These calculated values have been blurred a little, so none is exact

polar orthorhombic HfO2, Si occupying one Hf site next to F occupying one O site / approximate HSE06 (remark: some electrons of F_O–Si_Hf(-2) may be the host's own; some electrons of F_O–Si_Hf(-3) may be the host's own) / position of the -2/-3 level above the VBM 5.48 eV